# Estimates from a network trained on simulations for known or invented materials

crystal & symmetry & theory & formation energy from the elements [eV atom⁻¹] \\
\hline
Mg₂CaTeO₆ & R3 & ML-r2SCAN+U & -2.49 \\
GaCoAuSe3 & P-3m1 & ML-r2SCAN+rVV10 & -0.31 \\
La₂TiBi₄Ir₂O₁₅ & R3̄ & ML-r2SCAN+rVV10 & -1.99 \\
YFeRu₄Pt₃ & P4/mmm & ML-r²SCAN & -0.26 \\
Mg₄Rh₂Ag₃ & P3̄m1 & ML-r²SCAN & -0.28 \\
Mg₂Co & R3̄m & ML-r²SCAN & 0.14 \\
Ba₁₇Sr₉CrO₂₇ & Cm & ML-PBE0 & -2.58 \\
CaCd₄Al₂ & Pm & ML-r²SCAN & -0.15 \\
Fe₆H₁₀I₂Cl₂CuN₈ & P2₁/c & ML-r2SCAN+rVV10 & -0.28 \\
Hf₂Al₃Si₂ & I4/mmm & ML-r²SCAN & -0.41 \\
Sr₆GeRu₃SbO₁₈ & P1 & ML-r²SCAN & -2.20 \\
La₃Mg₃Pd₂Si & P6̄2m & ML-r²SCAN & -0.62 \\